Machine-learning estimates, not calculations

Within ML-HSE06, a F atom occupying an O site beside C substituting for Hf in monoclinic HfO2 (remark: shallow levels aren't counted) is found to have a +1/-1 thermodynamic level (from VBM) of 4 eV.